Predictions of a model fitted to DFT for known or invented materials (not simulated directly)

Formula & Symmetry & System & Functional & Remark & Result \\
\hline
interface between Co(0001) and 4H-structured SiC(11−20) & - & - & ML-r2SCAN+rVV10 with HSE06 band edges & - & barrier height ΦBn 1.49 eV \\
1L BiOBr supported on AuIn2(111) & - & - & ML-r2SCAN+rVV10 & - & unrelaxed work of separation W_sep 0.28 J m-2 \\
Ag3BrF23K6Rb3 & Cc, #9 & - & ML-r²SCAN & - & electron effective mass m* 16.1 m_e \\
MgIn2(BO3)2 & P-1 & - & ML-r²SCAN & - & valence-band hole effective mass 2.18 m_e \\
fcc aluminium & - & dilute-limit Pd incorporation & ML-r²SCAN & - & heat of solution with respect to the pure elemental solute -1.48 eV \\
a-Y0.33Hf0.3Si0.23La0.14O1.765 & - & - & ML-r2SCAN+rVV10 & a learned potential made the glass & formation energy per atom -3.62 eV/atom \\
Cs3Cu2NaSTe2 & Cmcm, #63 & - & ML-r²SCAN & - & static relative permittivity 7.4 \\
BePd5S11Y2 (01-12) surface & P-3m1, #164 & - & ML-r²SCAN & - & electron work function 5.42 eV \\